At the ML-DFT (LDA) level, BeAl₂ZnO₄ (space group C2/m) shows a formation enthalpy of -2.67 eV atom⁻¹.

According to ML-r2SCAN with HSE06 band edges, a TiIr/diamond(111) Schottky junction (remark: this method failed a lab check) has a barrier height ΦBn of 4.03 eV.

At the ML-r2SCAN+rVV10 level, amorphous La41W34Hf14Nb11 oxide (remark: a learned potential made the glass) shows an energy of formation ΔEf of -3.11 eV atom⁻¹.

At the ML-r2SCAN with hybrid band edges level, a-Cd₂Sc₂O₅ deposited on GaN (remark: a learned potential made the glass; this method failed a lab check) shows a conduction band offset ΔEc (positive if lower in the semiconductor) of -0.32 eV.

At the ML-r2SCAN+rVV10 level, the (010) surface of Mg2PdSiN4 (space group Pc) shows a VBM depth below vacuum of 4.44 eV.

According to ML-DFT (r2SCAN), Sc2Pt3Ge5 (space group Ibam) has a shear modulus of 32.7 GPa.

According to ML-DFT (r2SCAN), V at infinite dilution in bcc lanthanum has an impurity solution energy relative to its pure element of 1.05 eV.

At the ML-r2SCAN+rVV10 with HSE06 band edges level, a cubic NbC(100) contact to tetragonal AgIn₅Se₈(001) (remark: this method failed a lab check) shows a barrier height ΦBn of -0.29 eV.

According to ML-DFT (r2SCAN), LaGa2Si2 (space group P-3m1) has a bulk modulus B of 75 GPa.

At the ML-DFT (r2SCAN) level, CuGa₁₂Al₆ (space group R-3) shows a plasma frequency ωp of 6.03 eV.

According to ML-r2SCAN+U, Ba2Sn2Fe4O11 (space group Cmmm) (remark: without LO-TO splitting) has a highest Γ-point phonon frequency of 688 1/cm.

According to ML-DFT (r2SCAN), Ti₃Co₃Ge₄C (space group I4/mmm) has a bulk modulus B of 175 GPa.

At the ML-DFT (r2SCAN) level, Zr₈In₁₆Cu₄AgSn (space group P2₁) shows a plasma frequency ωp of 2.77 eV.

At the ML-DFT (r2SCAN) level, the (0001) facet of CaCl₂F₁₂ (space group P-3) shows a VBM depth below vacuum of 9.33 eV.

According to ML-r2SCAN+rVV10, Ca₃In₁₁ (space group Immm) has an estimated band gap of 0.00 eV.

At the ML-DFT (r2SCAN) level, Eu₂ScSbO₆ (space group Fm-3m) shows a mh* of 22.8 m0.

According to an ML model of a dielectric-dependent hybrid + spin-orbit coupling, the interface of β-AlGaO₃ with β-Al₀.₅In₀.₂₅Ga₁.₂₅O₃, (010) orientation, at the in-plane lattice constant of β-Al₀.₂₅In₀.₂₅Ga₁.₅O₃ (remark: this method failed a lab check) has a conduction band offset ΔEc (positive if lower in the first layer) of -0.81 eV.

According to ML-r2SCAN+rVV10, Ba₂AsScO₆ (space group P2₁/c) has a bulk modulus B of 160 GPa.

According to ML-r2SCAN with HSE06 band edges, a MnSb/AlSb(110) Schottky junction (remark: this method failed a lab check) has a barrier height ΦBn of 0.96 eV.

According to ML-DFT (r2SCAN), amorphous SiO2/HfO2 with an oxide layer of 75% Eu and 25% Ge (remark: a learned potential made the glass; this method failed a lab check; the HfO2 is largely crystalline) has a ΔVT of -0.363 V.

According to ML-DFT (r2SCAN), Co₅Pd₁₀Ge (space group I4) has a formation enthalpy of -0.07 eV atom⁻¹.

At the ML-r2SCAN with HSE06's shift level, amorphous Zr45Ni33Al22 oxide (remark: a learned potential made the glass; this method failed a lab check) shows an estimated E_Tauc of 4.78 eV.

At the ML-DFT (r2SCAN) level, a-ZrO₂ with an Al₃Re metal gate (remark: a learned potential made the glass) shows a work per unit area to separate the interface without relaxation of 2.19 J/m².

According to ML-DFT (r2SCAN), amorphous SiO₂/HfO₂ with a mixed-oxide dipole layer (50% Ag, 50% Ba) (remark: a learned potential made the glass; this method failed a lab check; the HfO2 is largely crystalline) has a ΔVT of -1.222 V.

According to ML-DFT (r2SCAN), BaGaGeH (space group P3m1) (remark: without LO-TO splitting) has a highest Γ-point phonon frequency of 1250 1/cm.

According to ML-r2SCAN+rVV10, CaCd₂ZnTe₄ (space group I-4) (remark: without LO-TO splitting) has a highest Γ-point phonon frequency of 209 1/cm.

According to ML-DD-RSH-CAM, a vacant S site (Va_{S}) in Cd₅Te₃S₂ (space group I-4m2) (remark: further charges may be stable) has an E(+/0) - E_VBM of 0.98 eV.

At the ML-DD-RSH-CAM level, a vacant N site (Va_{N}) in BeGeN₂ (space group Pmn2₁) (remark: further charges may be stable) shows an E(0/-) - E_VBM of 3.97 eV.

At the ML-hybrid DFT (HSE06) level, a vacant Bi site (Va_{Bi}) in BiZn₂InS₄ (space group I-42m) (remark: further charges may be stable) shows an E(0/-) - E_VBM of 0.61 eV.

According to ML-r2SCAN+U, CuMg₂₈MnO₃₂ (space group P4/mmm) (temp. 300 K) has an isotopically pure κph of 20.1 W/m-K.

At the ML-r2SCAN+U level, Bi2NiO6 (space group P312) (remark: without LO-TO splitting) shows a highest Γ-point phonon frequency of 611 1/cm.

According to ML-DFT (r2SCAN), the (110) facet of RbHfO(VO₄) (space group P4₁) has a VBM depth below vacuum of 6.16 eV.